Machine-learning estimates, not calculations

## fluorite-type NiSi$_2$, W–vacancy pair moving on the Si sublattice
estimated DFT-r2SCAN results
migration barrier: 1.87 eV

## C (space group Fd-3m), As migration by the interstitial mechanism, diamond-cubic, charge -1
surrogate DFT-r2SCAN results
migration barrier: 4.99 eV

## AlAs (space group F-43m), Lu migration by the interstitial mechanism, zinc-blende, charge +3
ML-DFT-HSE06 results
migration barrier: 1.75 eV

## bixbyite Sc$_2$O$_3$, $\mathrm{Sb_{i}}$ diffusion, q = +3
ML-DFT-HSE06 results
migration barrier: 1.75 eV

## bulk 2H-WS$_2$, $\mathrm{La_{i}}$ diffusion, q = +1
ML-predicted DFT-r2SCAN results
migration barrier: 1.51 eV

## zincblende BAs, Ti–vacancy pair moving on the B sublattice, q = -4
estimated DFT-r2SCAN results
migration barrier: 3.62 eV

## Mo (space group Im-3m), Fe migration by the vacancy mechanism, bcc, on Mo's site, paired with a vacancy of Mo
ML-predicted DFT-r2SCAN results
migration barrier: 1.42 eV

## polar orthorhombic HfO$_2$, $\mathrm{Ru_{i}}$ diffusion, q = +1
estimated DFT-r2SCAN results
migration barrier: 2.53 eV

## ZrSiO4 (space group I41/amd), Zn migration by the interstitial mechanism, zircon-type, charge +2
ML-DFT-HSE06 results
migration barrier: 0.12 eV

## In2O3 (space group Ia-3), Co migration by the interstitial mechanism, bixbyite, charge +1
ML-DFT-r2SCAN results
migration barrier: 0.87 eV

## rutile SnO$_2$, $\mathrm{S_{i}}$ diffusion, q = -2
estimated DFT-HSE06 results
migration barrier: 0.48 eV

## diamond-cubic Si, $\mathrm{C_{i}}$ diffusion, q = -2
ML-estimated DFT-r2SCAN results
migration barrier: 0.67 eV

## θ-Al$_2$O$_3$, $\mathrm{Co_{i}}$ diffusion, q = +3
ML-predicted DFT-r2SCAN results
migration barrier: 0.9 eV

## zincblende ZnS, $\mathrm{Sb_{i}}$ diffusion, q = -1
estimated DFT-HSE06 results
migration barrier: 0.86 eV

## wurtzite AlN, Cl–vacancy pair moving on the N sublattice, q = +1
estimated DFT-HSE06 results
migration barrier: 5.14 eV

## tetragonal ZrO$_2$, $\mathrm{Co_{i}}$ diffusion, q = 0
ML-DFT-r2SCAN results
migration barrier: 1.58 eV